Estimates, from a fitted model

ML-estimated band gap [eV]
Ni$_{0.79}$Fe$_{0.21}$Al$_{2}$O$_{4}$ 3.29
CdBi$_{4}$Se$_{7}$ 0.55
Ca$_{2}$P$_{2}$Se$_{3}$O$_{15}$ 5.25
NaInBr$_{0.4}$I$_{3.6}$O$_{12}$ 4.22
Ba$_{4}$SiSb$_{4}$ 0.79
MgI$_{1.2}$Br$_{0.8}$ 5.26
SrZnSeO 3.07
MgNaTe 1.87
Na$_{0.9}$Tl$_{0.1}$GdS$_{2}$ 3.35
NdTlSe$_{2}$ 1.51
PbPt$_{2}$Se$_{4}$ 0.54
Er$_{0.16}$Gd$_{1.84}$O$_{3}$ 5.46
Ru$_{2}$Ag$_{9}$C$_{19}$Cl$_{10}$ 2.88
ReMgRb$_{3}$Na$_{2}$H$_{14}$ 4.13
SmCu2.97Au0.03S3 1.68
BiAgP$_{2}$Te$_{6}$ 0.70
LiGaTe$_{1.8}$Se$_{0.2}$ 2.06
Co$_{4}$Sb$_{2}$I$_{3}$ 1.30
La2MnSe1.95S0.05O2 1.66
MoSr$_{3}$Se$_{6}$ 1.30
Hf0.25Zr0.75O2 5.13
AgLaSeO 2.34
GaTa$_{0.1}$Nb$_{3.9}$Se$_{8}$ 0.09
Ti$_{0.75}$Mn$_{0.25}$O$_{2}$ 2.20